Crystal	Functional	Remark	Density [g/cm³]
Si0.48Li0.42Y0.1O1.32 glass	ML-r2SCAN+rVV10	a learned potential made the glass	2.7
amorphous Si66Sr34 oxynitride with 14% N	ML-r2SCAN+rVV10	a learned potential made the glass	3.3
amorphous Al18Ge8Sb14Te60	ML-r2SCAN+rVV10	a learned potential made the glass	5.2
amorphous Bi67Zr19B14 oxide	ML-r2SCAN+rVV10	a learned potential made the glass	7.4
Si0.9Mg0.06Ge0.04O1.94 glass	ML-r2SCAN+rVV10	a learned potential made the glass	2.3
Hf0.49Zr0.26Lu0.25O1.875 glass	ML-r2SCAN+rVV10	a learned potential made the glass	8.4
Sn0.52Ga0.29In0.19O1.76 glass	ML-r2SCAN+rVV10	a learned potential made the glass	6.4
amorphous Ga69Sb22Si9 oxide	ML-r2SCAN+rVV10	a learned potential made the glass	5.2
La30S25Te45 glass	ML-r2SCAN+rVV10	a learned potential made the glass	5.6
La0.52Ti0.48O1.74 glass	ML-r2SCAN+rVV10	a learned potential made the glass	5.3
amorphous Mn88Ba12 oxynitride with 42% N	ML-r2SCAN+rVV10	a learned potential made the glass	4.5
Si0.61B0.21Hf0.18O1.895 glass	ML-r2SCAN+rVV10	a learned potential made the glass	3.3
Si0.41Ge0.36Ti0.2Ba0.03O1.97 glass	ML-r2SCAN+rVV10	a learned potential made the glass	3.1
Ga0.95Zr0.05O1.525 glass	ML-r2SCAN+rVV10	a learned potential made the glass	5.3
non-crystalline B30Co51Ti19	ML-r2SCAN meta-GGA	a learned potential made the glass	7.1
amorphous Si55Ca36Ag9 oxide	ML-r2SCAN+rVV10	a learned potential made the glass	3.0
As5Ge18Sb12Te65 glass	ML-r2SCAN+rVV10	a learned potential made the glass	5.6
Zr0.49Nb0.36Ba0.15O2.03 glass	ML-r2SCAN+rVV10	a learned potential made the glass	5.1
amorphous Hf64W20La16 oxide	ML-r2SCAN+rVV10	a learned potential made the glass	8.0
non-crystalline Co75Nb8P17	ML-r2SCAN meta-GGA	a learned potential made the glass	8.3
amorphous Al51La25Hf24 oxynitride with 50% N	ML-r2SCAN+rVV10	a learned potential made the glass	5.9
non-crystalline B33Mn67	ML-r2SCAN meta-GGA	a learned potential made the glass	6.1
amorphous Ni41Si39La20 oxide	ML-r2SCAN+rVV10	a learned potential made the glass	4.4
As25S44Sb31 glass	ML-r2SCAN+rVV10	a learned potential made the glass	4.2